Summary
MoIn₂Ba₃O₉ (P3̄m1)
ML-estimated thermal conductivity k: 1.85 W/(m K)
Summary
Se0.25Te0.75
ML-estimated Debye θ: 160 K
Summary
Li₀.₂Na₀.₈H
ML-estimated bandgap: 4.4 electronvolts
Summary
NiMgF₄
ML-estimated static relative permittivity: 4.71